Estimates for ideal, clean interfaces

## tetragonal MoO<sub>2</sub>(100)/rhombohedral Pd<sub>20</sub>Te<sub>7</sub>(11-20) interface
surrogate r²SCAN+rVV10 results
work of separation: 0.85 J m-2

## rhombohedral RbLuS<sub>2</sub>(0001)/orthorhombic Ag<sub>3</sub>PS<sub>4</sub>(100) interface
surrogate r²SCAN+rVV10 results
work of separation: 0.46 J m-2

## monoclinic NdSe<sub>2</sub>(10-2)/rhombohedral RbNdSe<sub>2</sub>(10-14) interface
surrogate r²SCAN+rVV10 results
work of separation: 0.69 J m-2

## B2 VTc(110)/P-AuBr(001) interface
surrogate r²SCAN+rVV10 results
remark: this method failed a lab check: work of separation
work of separation: 1.68 J m-2

## hexagonal ZrB<sub>2</sub>(0001)/cubic Fe(100) interface
surrogate r²SCAN+rVV10 results
work of separation: 5.05 J m-2

## bcc V(100)/orthorhombic KAuO<sub>2</sub>(010) interface
surrogate r²SCAN+rVV10 results
remark: this method failed a lab check: work of separation
work of separation: 0.32 J m-2

## hexagonal Ti<sub>2</sub>AlC(0001)/rock-salt PaN(111) interface
surrogate r²SCAN+rVV10 results
work of separation: 3.52 J m-2

## rhombohedral B<sub>13</sub>C<sub>2</sub>(0001)/rock-salt PaAs(100) interface
surrogate r²SCAN+rVV10 results
work of separation: 2.41 J m-2